To the reader: each result here is what a machine-learned model estimates the named functional would give, not a calculation or measurement. Some random noise has been added.

The ML-r2SCAN interfacial dopant segregation energy for As occupying one Si site at the plane of contact between platinum monogermanide and silicon (111) (remark: an idealized interface) is -1.0 eV.
What does ML-r2SCAN give for the segregation energy (energy change on moving the dopant from inside the semiconductor to its most stable interface site) of the vanadium interstitial at the plane of contact between Ta5B6 and silicon (110) (remark: an idealized interface)? -2.1 eV.
Next is Se occupying one Si site placed at the tin-on-silicon (100) interface (remark: an idealized interface), where ML-r2SCAN puts the solute segregation energy (energy with the dopant at its preferred interface site less that with it in the semiconductor) at about -2.4 eV.
Evaluating the segregation energy (final minus initial energy as the dopant leaves the semiconductor interior for the best interface site) for interstitial F at the interface of germanium (111) with an overlayer of niobium-germanium (A15) (remark: an idealized interface) with ML-r2SCAN gives -1.0 eV.
The entry for a single Zr interstitial at the interface that silicon (100) forms with a-Al0.6Nd0.4O1.5 (remark: an idealized interface; a learned potential made the glass) records the ML-r2SCAN segregation energy (negative when the best interface site is more stable than a site inside the semiconductor) as -0.2 eV.
The ML-r2SCAN functional places the minimum segregation energy (interface minus semiconductor interior, at the most favourable site) for an interface between iridium and SiGe (110) containing As on a host lattice site (remark: an idealized interface) at -1.1 eV.
For the segregation energy per atom (most stable interface position minus a position inside the semiconductor) for Ga occupying one Ge site at the junction of cobalt disilicide (fluorite type) and germanium (100) (remark: an idealized interface), the ML-r2SCAN value is -0.4 eV.
We consider the Al_i defect at the buried interface of Nb6C5-covered silicon (111) (remark: an idealized interface), for which the ML-r2SCAN energy of segregation (dopant at the optimal interface site minus dopant in the semiconductor) is -2.65 eV.
Here the best-site segregation energy (interface minus semiconductor interior) for Ga substituting for Si placed at the Ru2Si-on-SiGe (110) interface (remark: an idealized interface) is given by ML-r2SCAN as about -0.8 eV.
The ML-r2SCAN prediction for the segregation energy (minimum dopant energy over interface sites minus its energy within the semiconductor) of S at a site normally held by Si at the silicon (100) face beneath a layer of ruthenium dioxide (rutile type) (remark: an idealized interface) is -2.8 eV.
In ML-r2SCAN, the segregation energy (best interface site versus semiconductor bulk, negative values favour pile-up) associated with an interface between dizirconium silicide and SiGe (100) containing Zr at an interstitial site (remark: an idealized interface) is -2.7 eV.
ML-r2SCAN bulk-to-interface transfer energy (dopant energy at the best interface site minus that in the semiconductor) for the F_i defect at the buried interface of niobium-covered SiGe (110) (remark: an idealized interface): about -1.5 eV.
System: the F interstitial at the boundary between silicon (111) and a film of Hf3Si2 (U3Si2 type) (remark: an idealized interface); functional: ML-r2SCAN; minimum segregation energy (interface minus semiconductor interior, at the most favourable site): -1.1 eV.
